{"compound": "SrPd3Si5", "space_group": "R3m", "system": "(11-20) surface", "method": "ML-r2SCAN", "work function [eV]": 4.2}
{"compound": "In0.25Al0.5625Ga0.1875As0.3125Sb0.6875/MgTe0.6875Se0.3125 heterojunction (substrate: CdTe(001))", "method": "ML-HSE06 + spin-orbit coupling", "remark": "this method failed a lab check", "valence band step from MgSe0.3125Te0.6875 to In0.25Al0.5625Ga0.1875As0.3125Sb0.6875 [eV]": 1.3}
{"compound": "V2O5", "space_group": "P21/m", "system": "S on O's site", "method": "ML-DD-RSH-CAM", "remark": "further charges may be stable", "(+/0) level relative to the valence band maximum [eV]": 2.9}
{"compound": "ML TiS3 supported on Pt(110)", "method": "ML-r2SCAN+rVV10", "unrelaxed interfacial cleavage energy [J m⁻²]": 2.1}
{"compound": "Cd(0001) on B-ended ScB2(11−21) (aluminium diboride structure)", "method": "ML-r2SCAN+rVV10", "remark": "this method failed a lab check", "work of separation (WoS) [J m⁻²]": 1.8}
{"compound": "tetragonal Ag2MgGeO4", "space_group": "I-4", "system": "Ag-site Sr (Sr_Ag)", "method": "ML-r2SCAN with HSE06 band edges", "remark": "further charges may be stable", "(+/0) level relative to the valence band maximum [eV]": 1.9}
{"compound": "amorphous Hf0.7Sr0.3O1.7 deposited on Ga2AsP", "method": "ML-r2SCAN with hybrid band edges", "remark": "a learned potential made the glass; this method failed a lab check", "conduction-edge offset (Hf0.7Sr0.3O1.7 relative to Ga2AsP) [eV]": 1.7}
{"compound": "MgTa2O5", "space_group": "R32", "method": "ML-r2SCAN", "effective mass of electrons [m_e]": 2.0}
{"compound": "Ga0.9375In0.0625As/AlSb0.4375As0.5625 heterojunction (substrate: In0.9375Ga0.0625P(001))", "method": "ML-HSE06 + spin-orbit coupling", "remark": "this method failed a lab check", "conduction band step from In0.0625Ga0.9375As to AlAs0.5625Sb0.4375 [eV]": 0.6}
{"compound": "tetragonal LuMnCoSi2", "space_group": "P4/nmm", "system": "(001) surface", "method": "ML-r2SCAN", "ΔE_F* (r2SCAN) [eV]": -2.8}
{"compound": "rhombohedral Ba3MgO4", "space_group": "R-3m", "method": "ML-r2SCAN", "formation energy [eV per atom]": -2.6}
{"compound": "trigonal BaSnTe2", "space_group": "P3m1", "system": "(01-11) surface, from the bulk band edges", "method": "ML-r2SCAN+rVV10", "ionization potential (IP) [eV]": 4.2}